Surrogate-model predictions

| crystal | symmetry | case | theory | result |
|---|---|---|---|---|
| SiC | F-43m | substitutional Ru on the C sublattice diffusing with a C vacancy with charge +1, 3C | ML-HSE06 | migration barrier 5.82 eV |
| monoclinic HfO2 | - | W-on-Hf substitution in the first coordination shell of C occupying one O site | surrogate HSE06 | stabilization energy of the pair in C_O(+3) + W_Hf(+1) → C_O–W_Hf(+4) 0.51 eV |